compound	symmetry	system	functional	remark	acceptor level (−/0) above E_v [eV]
Mg2SiO4	Pnma, No. 62	nitrogen incorporated on the oxygen sublattice	ML-r2SCAN with HSE06 band edges	further charges may be stable	2.92
Mn2Sr4Sb3As	I4/mmm, No. 139	carbon incorporated on the antimony sublattice	ML-r2SCAN+rVV10 with HSE06 band edges	further charges may be stable	0.46